Surrogate-model predictions

A pair made of interstitial H and interstitial Be in wurtzite GaN (P6<sub>3</sub>mc) was studied in ML-predicted DFT-HSE06, where its binding energy E<sub>b</sub> for E<sub>F</sub> = E<sub>v</sub> + E<sub>g</sub>/2 (positive means attraction) equals -0.4 eV. A pair made of interstitial Cu and a Ti dopant on a Si site in 4H-SiC (P6<sub>3</sub>mc) was studied in ML-predicted DFT-HSE06, where its binding energy E<sub>b</sub> for (Ti<sub>Si</sub>-Cu<sub>i</sub>)<sup>•</sup> from Ti<sub>Si</sub><sup>×</sup> + Cu<sub>i</sub><sup>•</sup> (positive means attraction) equals 0.6 eV.